formula & symmetry & system & method & remark & result \\
\hline
GaFeHfF & P4/nmm & (103) face & ML-GGA-PBEsol & - & surface energy per unit area 1.36 J/m² \\
ordered In$_{0.5}$Ga$_{0.5}$P & P$\bar{4}$m2 & Hf substitutional on P & ML-HSE & further charges may be stable & (0/−) charge transition level above the VBM 1.01 eV \\
Mg2Ti3O8 & P-1 & (100) surface & ML-r²SCAN & - & surface energy per unit area 0.98 J/m² \\
non-crystalline Fe$_{0.67}$Co$_{0.1}$B$_{0.23}$ & - & - & ML-r²SCAN & a learned potential made the glass & density 7.42 g/cm³ \\
glassy silicon zirconium oxynitride (Zr/(Si+Zr) = 0.17, N/(N+O) = 0.71) & - & - & ML-r²SCAN with HSE06's shift & a learned potential made the glass; this method failed a lab check & estimated E$_{Tauc}$ 3.60 eV \\
Be$_{5}$ZnN$_{4}$ & R3m & - & ML-r²SCAN & - & formation enthalpy -0.95 eV per atom \\
In$_{0.5625}$Al$_{0.4375}$As$_{0.8125}$P$_{0.1875}$/In$_{0.0625}$Al$_{0.9375}$As$_{0.6875}$P$_{0.3125}$ heterostructure on a (001) GaAs substrate & - & - & ML-HSE06 + SOC & this method failed a lab check & ΔE$_{c}$ (second layer relative to the first layer) -0.07 eV \\
Zr$_{3}$CrS$_{6}$ & Pca2$_{1}$ & Cr and S on each other's sites, charge: 0 & ML-r²SCAN & - & total energy change on exchanging the positions of two nearby atoms 5.36 eV \\